A fitted model's guesses for real and hypothetical materials (not simulated directly).

1. C12H13BRe2O4 in P-1: ML-r2SCAN + spin-orbit coupling valence-band spin splitting Δv 0.00 meV
2. Ba2CeThAs4 in Pnna: ML-r2SCAN + spin-orbit coupling valence-band spin splitting Δv 0.00 meV
3. Y3AuBr3F8 in Cmce: ML-r2SCAN + spin-orbit coupling valence-band spin splitting Δv 0.00 meV
4. LiMg4Al9Si9O36 in P2: ML-r2SCAN + spin-orbit coupling valence-band spin splitting Δv 0.01 meV
5. lanthanum scandate in I4/mcm: ML-r2SCAN + spin-orbit coupling valence-band spin splitting Δv 0.00 meV
6. C4H6O7Ca in P21: ML-r2SCAN + spin-orbit coupling valence-band spin splitting Δv 0.00 meV
7. C12H12I3N2Ta in P-1: ML-r2SCAN + spin-orbit coupling valence-band spin splitting Δv 0.00 meV
8. MgAg6F8 in R-3: ML-r2SCAN + spin-orbit coupling valence-band spin splitting Δv 0.00 meV
9. C5H7N3OSe in P-1: ML-r2SCAN + spin-orbit coupling valence-band spin splitting Δv 0.00 meV
10. CsNaThBr6 in P-31c: ML-r2SCAN + spin-orbit coupling valence-band spin splitting Δv 0.00 meV
11. C9H18Hf4O6 in P1: ML-r2SCAN + spin-orbit coupling valence-band spin splitting Δv 5.10 meV
12. SrAl2Ti2O8 in P2_1/c: ML-r2SCAN + spin-orbit coupling valence-band spin splitting Δv 0.00 meV
13. C4H7La7O4 in P-1: ML-r2SCAN + spin-orbit coupling valence-band spin splitting Δv 0.00 meV
14. K3Ag2Cl5 in Immm: ML-r2SCAN + spin-orbit coupling valence-band spin splitting Δv 0.00 meV
15. SnMgTe2 in Pnma: ML-r2SCAN + spin-orbit coupling valence-band spin splitting Δv 0.00 meV
16. Sn9H12N2Se3 in P-1: ML-r2SCAN + spin-orbit coupling valence-band spin splitting Δv 0.00 meV